Surrogate-model predictions

Ge (Fd-3m), -2 state of the Mg_Ge-V_Ge pair, diamond-cubic
functional: ML-HSE06
migration barrier: 1.34 eV

rhombohedral LaAlO3, Br in interstitial configuration in charge state +1
functional: estimated r2SCAN
diffusion barrier: 1.36 eV

tetragonal ZrO2, +2 state of Sn interstitial
functional: estimated r2SCAN
long-range migration barrier: 1.78 eV

SnO (P4/nmm), migration of interstitial hydrogen, tetragonal, charge -1
functional: estimated r2SCAN
diffusion barrier: 0.61 eV

Si (Fd-3m), Zn migration by the interstitial mechanism, diamond-cubic, charge +1
functional: estimated r2SCAN
energy barrier for diffusion (excluding formation): 0.42 eV

bixbyite In2O3, In-site Mo with an adjacent In vacancy, q = -3
functional: ML-estimated r2SCAN
migration enthalpy: 2.75 eV

TiO2 (P42/mnm), Zn migration by the vacancy mechanism, rutile, on Ti's site, paired with a vacancy of Ti, charge -4
functional: estimated r2SCAN
hopping barrier for long-range diffusion: 1.72 eV

GeO2, +2 state of Ca interstitial, rutile
functional: ML-estimated HSE06
migration barrier: 0.43 eV

ZnSe (F-43m), Fe interstitial [0], zinc-blende
functional: estimated HSE06
migration energy: 0.54 eV

GaSb (F-43m), interstitial Y atom with charge +1, zinc-blende
functional: ML-r2SCAN
migration barrier: 1.29 eV

AlAs, O(i)^0, zinc-blende
functional: surrogate HSE06
migration barrier: 2.2 eV

Al2O3, mobile interstitial P, q = +3, θ-phase
functional: ML-estimated HSE06
migration energy: 1.84 eV

BAs (F-43m), Sb migration by the interstitial mechanism, zinc-blende, charge -1
functional: ML-estimated r2SCAN
activation energy for migration: 1.49 eV

monoclinic HfO2, N interstitial in charge state -3
functional: ML-HSE06
activation energy for migration: 2.31 eV

α-quartz SiO2, interstitial C in charge state -2
functional: surrogate r2SCAN
activation energy for migration: 2.04 eV

CaF2 (Fm-3m), I_F–V_F pair [+1], fluorite-type
functional: ML-predicted HSE06
migration barrier: 2.03 eV

ZrSiO4 (I41/amd), Hf migration by the interstitial mechanism, zircon-type, charge +4
functional: ML-r2SCAN
diffusion barrier: 1.11 eV

Ta (Im-3m), vacancy-mediated S diffusion, bcc, on Ta's site, paired with a vacancy of Ta
functional: surrogate r2SCAN
migration barrier: 1.07 eV

InP (F-43m), diffusing Lu interstitials with charge +3, zinc-blende
functional: ML-r2SCAN
migration energy: 1.55 eV

SiC (P63mc), vacancy-mediated Mg diffusion, 4H, on Si's site, paired with a vacancy of Si, charge +2
functional: ML-predicted r2SCAN
activation energy for migration: 4.31 eV

wurtzite AlN, +2 state of S(i)
functional: surrogate r2SCAN
hopping barrier for long-range diffusion: 1.69 eV

NiSi2 (Fm-3m), Pt substituting Si and migrating via a Si vacancy, fluorite-type
functional: ML-r2SCAN
kinetic barrier to long-range diffusion: 1.87 eV

Ti (P63/mmc), Ti-site F with an adjacent Ti vacancy, hcp
functional: ML-r2SCAN
activation energy for migration: 1.19 eV

BN (F-43m), interstitial Cd diffusion, zinc-blende, charge +2
functional: ML-HSE06
migration enthalpy: 1.49 eV